Surrogate-model predictions

1. ScAlO3 (110) on top of Mg4Nb2O9 (0001): surrogate r2SCAN+rVV10 ideal work of separation 1.7 J/m^2
2. Pm-3m MgAg(100) on R-3c AlF3(10-14): surrogate r2SCAN+rVV10 (remark: this method failed a lab check: work of separation) ideal work of separation 0.8 J/m^2
3. Pb (110) on top of Ge (110): surrogate r2SCAN+rVV10 (remark: this method failed a lab check: work of separation) ideal work of separation 1.3 J/m^2
4. Cmcm HfTe5(010) on Im-3m Nb(110): surrogate r2SCAN+rVV10 ideal work of separation 1.8 J/m^2
5. ScAl3 (110) on top of BiOI (001): surrogate r2SCAN+rVV10 (remark: this method failed a lab check: work of separation) ideal work of separation 0.5 J/m^2
6. Pd7Se4 (110) on top of ZrNi3 (10-10): surrogate r2SCAN+rVV10 ideal work of separation 3.3 J/m^2
7. P63/mmc Nb2GaC(0001) on P6/mmm NdGa2(10-11): surrogate r2SCAN+rVV10 ideal work of separation 3.4 J/m^2
8. Sr (001) coating on SnO2 (110) (rutile type): surrogate r2SCAN+rVV10 (remark: this method failed a lab check: a work of adhesion's change between two substrates) ideal work of separation 2.5 J/m^2